Estimates for ideal, clean interfaces

{"formula": "Pm-3m FeNi3(100) on Pbam Y4C5(110)", "xc": "estimated r2SCAN+rVV10", "work of separation [J/m²]": 3.33}
{"formula": "CaCrO4(110)/KCl(100) interface", "xc": "estimated r2SCAN+rVV10", "work of separation [J/m²]": 0.28}
{"formula": "ScGe2(021)/CoAl(110) interface", "xc": "estimated r2SCAN+rVV10", "work of separation [J/m²]": 2.84}
{"formula": "P6/mmm YCo5(10-10) on R-3m Ba3As2O8(0001)", "xc": "estimated r2SCAN+rVV10", "remark": "this method failed a lab check: work of separation", "work of separation [J/m²]": 0.96}
{"formula": "Ba2ZnO3(001)/NdN(100) interface", "xc": "estimated r2SCAN+rVV10", "work of separation [J/m²]": 1.04}
{"formula": "Ag3Sn(001)/PrMg2(100) interface", "xc": "estimated r2SCAN+rVV10", "work of separation [J/m²]": 2.07}
{"formula": "TiH2(101)/Pm(0001) interface", "xc": "estimated r2SCAN+rVV10", "work of separation [J/m²]": 1.98}
{"formula": "CoSn(10-10)/Ba2ZnN2(001) interface", "xc": "estimated r2SCAN+rVV10", "remark": "this method failed a lab check: work of separation", "work of separation [J/m²]": 1.61}
{"formula": "CuAu(101)/NbO(110) stack", "xc": "estimated r2SCAN+rVV10", "remark": "this method has passed no lab check, and failed one on pairs that react", "work of separation [J/m²]": 2.47}
{"formula": "P-4m2 Si3Ge(112) [diamond structure (110)] on P63mc AlN(11-20)", "xc": "estimated r2SCAN+rVV10", "work of separation [J/m²]": 2.24}
{"formula": "CoSi2(110)/CaPtF6(01-12) interface", "xc": "estimated r2SCAN+rVV10", "remark": "this method failed a lab check: work of separation", "work of separation [J/m²]": 1.46}
{"formula": "HfSe2(0001)/Mg2Si(110) interface", "xc": "estimated r2SCAN+rVV10", "work of separation [J/m²]": 0.48}